| formula | symmetry | functional | average electron effective mass [m_e] |
|---|---|---|---|
| Y11CuGa20O48 | C2 | ML-r2SCAN+U | 13.8 |
| ZnNiH36C24N8O6 | P-1, No. 2 | ML-r2SCAN+rVV10 | 13.2 |
| Ca3La2CoS6O25 | P3, No. 143 | ML-r²SCAN | 48 |
| InVGe2O8 | I-4m2, No. 119 | ML-r²SCAN | 3.6 |